Surrogate-model predictions

ML-HSE06 gives the B_Hf-Ni_i complex in m-HfO2 a charge-conserving binding energy for B_Hf(0) + Ni_i(+3) → B_Hf–Ni_i(+3) of 1.97 eV.

estimated HSE06 predicts that the 1NN complex of Sn on the C sublattice with a single F atom replacing C in 3C-SiC (F-43m) has a binding energy of the pair in charge state +3 of 0.82 eV.

ML-HSE06 gives Li on Hf's site next to W on Hf's site in Hf0.5Zr0.5O2 in hafnia's polar orthorhombic form, with Hf and Zr in alternate (001) planes a binding energy (positive if they attract) (Fermi level at mid-gap) of 1.35 eV.

estimated HSE06 predicts that the Ag_Ga-Ge_Ga pair in β-Ga2O3 (remark: shallow levels aren't counted) has a location of ε(+2/+1) above the valence band edge of 0.32 eV.

surrogate HSE06 gives the first-neighbour pair formed by Mo substituting for Al and Ga at a site normally held by Al in wurtzite AlN an energy lowering upon pairing, Ga_Al(0) + Mo_Al(+3) → Ga_Al–Mo_Al(+3) of -0.11 eV.

ML-predicted HSE06 predicts that Mn_i in charge state +1 in GaN (P63mc) (wurtzite) has a migration barrier of 1.27 eV.

ML-estimated HSE06 predicts that a nearest-neighbor pair of a F interstitial and Mg in place of one Al atom in theta-Al2O3 has a binding energy (positive if they attract) (between neutral defects) of 1.15 eV.

ML-predicted r2SCAN predicts that migration of interstitial Co in Si (Fd-3m) (diamond-cubic, charge -1) has a migration energy of 0.37 eV.